ML-r2SCAN+rVV10 gives a cubic LaPt2(111)/orthorhombic Pt2Ge3(100) junction a junction contact potential of -1.18 eV.